Estimates from a network trained on simulations for known or invented materials (not first-principles results).

With ML-r2SCAN+rVV10 with HSE06 band edges, we obtain for zircon-type HfSiO4(101) covered by orthorhombic Bi2SiO5(110) a conduction band offset E_c(film) − E_c(substrate) of -2.90 eV.
With ML-r2SCAN+rVV10 with HSE06 band edges, we obtain for rhombohedral NaScO2(10-14) covered by palmierite-type Ba3V2O8(0001), coincidence cell 2 a conduction band offset E_c(film) − E_c(substrate) of -1.69 eV.
Calculations on monoclinic HfZrO4(001) [ferroelectric hafnia (100)] covered by cubic GaP(110) with ML-r2SCAN+rVV10 with HSE06 band edges yield a conduction band offset E_c(film) − E_c(substrate) of -0.20 eV.
With ML-r2SCAN+rVV10 with HSE06 band edges, we obtain for Fm-3m Cs2PtCl6(111) on Pmmm KAuO2(011) a conduction band offset E_c(film) − E_c(substrate) of -1.16 eV.
Calculations on tetragonal TlInSe2(100) covered by cubic CdSe(100) with ML-r2SCAN+rVV10 with HSE06 band edges yield a conduction band offset E_c(film) − E_c(substrate) of 0.07 eV.
Calculations on cubic C(111) covered by tetragonal AgAlSe2(110), coincidence cell 2 with ML-r2SCAN+rVV10 with HSE06 band edges yield a conduction band offset E_c(film) − E_c(substrate) of -2.70 eV.
Calculations on Fm-3m BaF2(111) on Pnma LaBO3(011) with ML-r2SCAN+rVV10 with HSE06 band edges yield a conduction band offset E_c(film) − E_c(substrate) of -0.32 eV.
Calculations on P4/nmm BiOCl(001) on P21/c La2Si2O7(011) with ML-r2SCAN+rVV10 with HSE06 band edges yield a conduction band offset E_c(film) − E_c(substrate) of -5.56 eV.